These calculated values have been blurred a little, so none is exact.

Modelling a tetragonal Si3Ge(112) [diamond structure (110)]/orthorhombic Sr2Ta2O7(010) junction with approximate r²SCAN+rVV10 with HSE06 band edges, one finds that the ΔE_c (film relative to the substrate) is about 0.04 eV.
The approximate r²SCAN+rVV10 value of the work of interfacial separation for the oP10-CrB4(101)/cubic Ge(100) interface (remark: this method failed a lab check: work of separation) is about 2.42 J/m^2.
The table lists the approximate HSE06 hybrid DFT transition level (+1/-1) below E_c for the germanium–aluminum complex (Ge_La–Al_La) in A-type La2O3 as about 2.71 eV.
The pair binding energy for Fermi energy at the valence band edge (> 0 is attractive) that approximate HSE06 hybrid DFT assigns to O on P's site next to Se on P's site in zinc-blende InP (F-43m) is about -0.58 eV.
